Machine-learning estimates, not calculations

compound; system; theory; pair binding energy (Al_Si(-1) + O_Si(+2) → Al_Si–O_Si(+1)) [eV]
diamond cubic Si; Al on Si's site next to O on Si's site; ML-HSE06; 2.09